These calculated values have been blurred a little, so none is exact.

For the valence-band edge of Hg0.6875Cd0.3125S0.8125Se0.1875 above that of ZnS0.375Te0.625 for the interface of Hg0.6875Cd0.3125S0.8125Se0.1875 with ZnSTe (Te content 62.5%) on CdS(001), the approximate HSE06 with spin–orbit coupling value is about -0.19 eV.
For the interface of Mg0.125Cd0.0625Zn0.8125O with MgZnO (Mg content 6.25%) on Mg0.0625Zn0.9375O(0001) (remark: this method failed a lab check: barrier for holes), we find the approximate HSE06 with spin–orbit coupling valence-band edge of Mg0.125Cd0.0625Zn0.8125O above that of Mg0.0625Zn0.9375O to be -0.1 eV.
Turning to the interface of SiGe (Ge content 56.25%) with SiGe (Ge content 40.625%) on Ge(001), the approximate HSE06 with spin–orbit coupling valence-band edge of Si0.4375Ge0.5625 above that of Si0.59375Ge0.40625 amounts to -0.07 eV.
We report the approximate dielectric-dependent hybrid with spin–orbit coupling valence-band edge of β-AlGaO3 above that of β-Al0.5In0.5GaO3 for the interface of β-AlGaO3 with β-Al0.5In0.5GaO3 on β-Ga2O3(001) (remark: this method failed a lab check: barrier for holes) as about -0.16 eV.
For the valence-band edge of In0.6875Al0.3125As0.6875Sb0.3125 above that of In0.8125Al0.1875As0.8125Sb0.1875 for the interface of In0.6875Al0.3125As0.6875Sb0.3125 with In0.8125Al0.1875As0.8125Sb0.1875 on InAs(001), the approximate HSE06 with spin–orbit coupling value is about 0.1 eV.
The approximate HSE06 with spin–orbit coupling value of the valence-band edge of GaSb above that of In0.0625Al0.9375As0.375Sb0.625 for the interface of GaSb with In0.0625Al0.9375As0.375Sb0.625 on InAs(001) is 0.42 eV.
